Estimates from a network trained on simulations for real and hypothetical materials (not first-principles results).

Calculations on Hg2S2O7 (C2) (at 300 K) with ML-r2SCAN meta-GGA yield a lattice thermal conductivity of 0.81 W/(m K).